Compound  Symmetry  Method  Result
ZrGeO3  C2/m  ML-HSE06  estimated VBM–CBM gap 3.27 eV
NiNa4O3  P3m1  ML-r2SCAN, quasi-harmonic to first order  direction-averaged linear expansion coefficient α_L(300 K) computed with the r2SCAN functional 23.1 10⁻⁶/K